Formula; Symmetry; Theory; Valence spin splitting [meV]
Na3Y3SnS8; R-3m; ML-r2SCAN with spin–orbit coupling; 0.00
C4H8ZrO8; No. 14; ML-r2SCAN with spin–orbit coupling; 0.00
GeVO2(PO4); P21/c; ML-r2SCAN with spin–orbit coupling; 0.00
Ba4AlGe2HO9; No. 6; ML-r2SCAN with spin–orbit coupling; 0.23
TlAgZn2As2S6; No. 23; ML-r2SCAN with spin–orbit coupling; 1.45
KBeInF6; No. 11; ML-r2SCAN with spin–orbit coupling; 0.00
CVO4; No. 2; ML-r2SCAN with spin–orbit coupling; 0.00
CsUVO6; P21/c; ML-r2SCAN with spin–orbit coupling; 0.00